Estimates for ideal, clean interfaces

C2/c Cu<sub>6</sub>Sn<sub>5</sub>(001) on top of Pm-3m HoHg(100)
functional: ML-r2SCAN+rVV10
work of separation W<sub>sep</sub>: 2.8 J/m²